Surrogate-model predictions

Crystal	Case	Method	Remark	Result
diamond cubic Si	interstitial Li next to interstitial N	estimated HSE06	shallow levels aren't counted	transition level above valence band (+1/0) 0.17 eV
monoclinic HfO2	complex of the V_Hf defect and the Cr_i defect at nearest-neighbour separation	ML-predicted HSE06	shallow levels aren't counted	thermodynamic charge transition level (-1/-2) from the valence band 2.99 eV